Surrogate-model predictions

Al(111) in contact with α-cristobalite-type SiO2(101); estimated r²SCAN+rVV10 (remark: this method failed a lab check: a work of adhesion's change between two substrates); separation work 0.26 J/m²